Estimates, from a fitted model

Columns: ML-estimated Debye temperature [kelvin]; ML-estimated volume modulus [GPa]; ML-estimated formation enthalpy [eV/atom]
TbNiSi3 is 440 116 -0.68
YGaS3 is 300 55 -1.66
FeNi2Ge2 is 350 162 -0.25
La2NiGe2 is 270 78 -0.83
Re0.84Mo0.16 is 370 348 0.01
Zn1.26Pt0.74 (No. 123) is 290 146 -0.49
Ca3TiSb5 is 250 51 -0.88
Sr2BaTeO6 is 370 107 -2.64
NbCo2Ge is 350 204 -0.39
Mo4Ga20.4S0.6 is 270 86 -0.17
Hf0.91S1.9O0.1 is 230 39.7 -1.83
Yb2Hf5GeTe6 is 200 67 -1.05
Dy(Cd3Ru)4 is 240 96 -0.04
Y0.04Ho0.96Ni0.92Sb is 320 98 -0.98
La0.3Ho0.7CuGe is 320 90 -0.70
SGa5Co is 310 83 -0.35
Zr0.1Ta0.9N0.82 is 460 309 -1.20
CaOs4Ta12 (No. 204) is 290 241 -0.21
YV3O9 is 380 60 -2.72
V3PtO is 360 229 -1.11
Sc6In43Re4 is 210 65 -0.19
La2Ge5C4 is 350 97 -0.23
Lu0.29Sc0.71MnSi is 430 113 -0.66
V3I is 300 102 -0.25
YCu1.76Si0.24 is 280 87 -0.39
YRu2 is 260 174 -0.26
SrCaMg4 is 310 29.1 -0.11
V0.18Nb0.82 is 270 160 -0.02
Ba7Mn6Cd2P10 is 270 47.9 -0.98
Li2Co is 320 35.6 0.04
CaPb (No. 221) is 160 34.7 -0.62
LaSmRh11 is 320 173 -0.25